Estimates, from a fitted model

Columns: ML-estimated E_g [electronvolts]; ML-estimated highest zone-centre phonon frequency [cm⁻¹]; ML-estimated bulk modulus [GPa]; ML-estimated thermal conductivity [W/(m K)]; ML-estimated formation enthalpy [eV/atom]
Ge0.9O0.1Se2, 2.13 483 18.6 1.46 -0.35
K3Sr3Ta3WO15, 3.77 930 98 1.29 -2.9
Ba2 Hg1 S3, 2.43 294 43.6 0.71 -1.7
RbGa0.25S5In2.75, 2.68 387 27.1 1.01 -0.9
Sc2SiAg2S6, 2.17 515 68 0.99 -1.3
RbCdGa3O6, 3.66 803 83 3.36 -2.0
K2ZrBr2Cl4, 3.69 320 14.6 0.77 -2.1
Cd10 Ce3 S2 Se14, 1.73 262 51 0.97 -1.1
Gd2Te0.5S2.5, 2.07 310 67 1.30 -2.2
K1 Li2 Sb1, 1.49 337 21.3 2.96 -0.64
Co0.1Cu0.9AgO2.06 [P63/mmc, no. 194], 0.85 597 95 2.36 -0.50
AlAs2CuSe6, 1.34 378 29.0 1.28 -0.37
B4 Gd1 In3 O12, 4.99 1319 163 4.51 -2.6
In1 Li3 P2, 1.84 382 45.8 5.4 -0.71
Ag2 As1 Cu1 S4, 1.57 380 60 0.53 -0.17
SnTe1.8Se0.2, 0.45 189 31.2 0.84 -0.24
Rb3Li4B5.6La1.4O14, 5.89 1411 55 1.51 -2.7
Ag1.222Ga5.187Se6.8319La0.7591 [P-42m, no. 111], 1.68 268 48.8 1.08 -0.8
K0.5Cs0.5LaGeS4, 3.40 435 24.4 0.94 -1.5
Mn1 Na1 O4, 2.01 932 24.3 2.72 -1.4
Cs2 P2 S6, 3.03 606 10.1 0.99 -0.9
I0.08C0.92F4 [C2/c, no. 15], 7.27 1432 7.2 1.91 -1.8
Fe2 Si1 Te4, 0.45 411 29.4 1.47 -0.21
MoS1.7Se0.3, 1.85 462 55 38.8 -1.0
Mg0.26Ga1.74O3, 5.12 770 185 7.9 -2.4
Ag1 Au1 Se4 [P21/m, no. 11], 0.67 232 37.1 1.07 -0.08
Cs2AgBi0.2Sb0.8Br6, 2.14 188 22.8 0.358 -1.2
Ga0.3Sb1.7Se0.3, 0.57 205 36.9 1.28 -0.17
Br3 Cs1 Hf1, 0.91 206 20.7 0.61 -1.7
Rb2SnClF5, 5.71 602 19.7 1.38 -2.7
Rb3Sb0.94Mo0.06, 0.98 117 12.1 0.65 -0.43
As0.8In0.2S, 2.01 378 17.3 1.28 -0.29